* single-layer PdS2/Re (0001): ML-r²SCAN+rVV10 with HSE06 band edges (remark: this method failed a lab check) n-type Schottky barrier height 0.9 eV
* single-layer h-BN/As (01-12): ML-r²SCAN+rVV10 ideal work of separation (unrelaxed) 0.3 J m⁻²